Estimates, from a fitted model

ML-estimated lattice constant a [Angstrom]
Cd3As1.6P0.4 [P42/nmc] | 9.93
Ge3Pt2 [P63/mmc] | 4.060
CuBr0.95Cl0.05 [F-43m] | 5.903
HgAu2Br8 [P4/mcc] | 9.22
Zn3Ag2P10 [F-43m] | 7.77
Si0.25Ti0.75O2 [P41212] | 5.990
V2Ge0.37As0.63C [P63/mmc] | 3.110
Hf0.61Ti0.39GeO4 [I41/amd] | 6.236